Surrogate-model predictions

Calculations on Cl on C's site next to Cr on C's site in 4H-SiC [P63mc] with ML-HSE yield an association energy for (Cl_C-Cr_C)⁻² formed from Cl_C⁻¹ + Cr_C⁻¹ (energy cost of separating the pair) of 0.52 eV.